# A fitted model's guesses (not calculations)

Within ML-r2SCAN+U, MgMn₄O₄F₆ (P1) is found to have a hole effective mass mp* of 10 m_e. Cu2MgSiS4 (Pmn21) was studied in an ML model of a calculation of effective masses (r2SCAN on HSE06+D3's structure, without spin-orbit coupling), where its ⟨mh*⟩ equals 1.3 m_e. Within ML-r2SCAN+rVV10, Tl₃PrBr₂Cl₆ (C2/m) is found to have a hole effective mass mp* of 1.5 m_e. CdInAsTe (Pmn2₁) was studied in ML-r2SCAN+rVV10, where its hole effective mass mp* equals 0.4 m_e.